{"compound": "YTh₂As₂", "space_group": "P-3m1, trigonal", "method": "ML-r2SCAN", "ε2 at 1.5 eV excluding the intraband (Drude) term": 14.9}
{"compound": "lanthanum dysprosium oxide (LaDyO₃)", "space_group": "Pnma, orthorhombic", "method": "ML-r2SCAN", "remark": "4f levels left out", "predicted direct band gap [eV]": 5.09}
{"compound": "Fe₂CdRaS₄", "space_group": "I-42m, tetragonal", "method": "ML-r2SCAN+rVV10", "hydrostatic pressure coefficient of the energy gap [meV/GPa]": -31}
{"compound": "Nb₁₂AuCa₃", "space_group": "Pmmm, orthorhombic", "method": "ML-r2SCAN", "650 nm reflectance [%]": 62.4}